Estimated by a model fitted to DFT

Compound  Symmetry  System  Theory  Binding energy associated with Ag_Si(-1) + Te_Si(0) → Ag_Si–Te_Si(-1) [eV]
diamond cubic Si  Fd-3m  Te substituting for Si beside Ag substituting for Si  ML-estimated HSE06  2.16